Estimates, from a fitted model

Columns: ML-estimated band gap E_g [eV]; ML-estimated enthalpy of formation [eV/atom]; ML-estimated maximum zone-centre phonon frequency [cm^-1]; ML-estimated coefficient of thermal expansion [ppm/°C]
RbAu3Te1.85Se0.15: 1.0, -0.35, 198, 31.8
Li2.4Na0.6AlP2: 2.5, -0.81, 478, 17.8
Mn(BiO2)2: 2.2, -1.50, 604, 9.3
CuGaSiSe4: 2.4, -0.59, 409, 9.7
SmIn3S6: 1.1, -1.15, 339, 12.7
La3AsS4.85Se0.15Br2: 2.8, -1.89, 372, 14.7
Y3CdBr11: 4.6, -1.96, 226, 24.4
Ta2Mg3O8 (Cmce, #64): 5.0, -3.12, 861, 8.8
K0.6Li1.4Si2O5: 7.4, -2.94, 1143, 13.1
InGd3S6 (Cmc2_1, #36): 2.2, -1.93, 344, 12.4
Ag2ZnYbF7: 4.1, -2.67, 539, 14.0
Sr0.4Sn0.6B2O3F2 (P31m): 5.0, -2.78, 1158, 12.3
CsSbSn2Te6: 0.78, -0.37, 199, 20.2
Rb2ZrBr5.95Cl0.05: 3.4, -1.91, 238, 36.1
RbCa6Ta3Te4O24: 3.9, -2.58, 882, 9.1
Lu5Cd4RbSe12: 2.0, -1.51, 222, 9.9
Ca2B4Pb2O10: 4.2, -2.53, 1405, 15.1
Cu0.7489Ag0.1321Ga5.544Se7.575 (P-42m, #111): 1.8, -0.71, 280, 9.6
SrEu2H7Pd: 1.3, -0.66, 1331, 17.8
Rb1.7Cs0.3Hg3S4: 2.5, -0.69, 339, 23.5
K0.85Rb0.15Nd2CuS4: 1.9, -1.86, 302, 15.0
AlNaRb2I6 (Fm-3m, #225): 3.5, -1.36, 262, 40.0
Tb0.8Gd0.2ScO3: 5.6, -3.92, 683, 8.6
ZnI1.7F0.3: 4.2, -0.97, 316, 23.8
NaSrPPt2S6: 2.1, -0.92, 555, 15.5
FeHg2O2F3: 2.7, -1.53, 691, 14.8
EuZn0.8Cd1.2Sb2: 0.47, -0.58, 162, 14.7
TlNi2Cl1.37Br3.63: 2.5, -0.80, 305, 24.1
CuIn0.8Al0.2Se2 (I-42d, #122): 1.2, -0.57, 329, 8.6
LiSb0.05P3.95N7: 4.6, -0.61, 1270, 7.0
Sc0.08Ca0.92Br2: 5.2, -2.31, 230, 22.4
CsSbP2Se6: 2.1, -0.46, 448, 19.9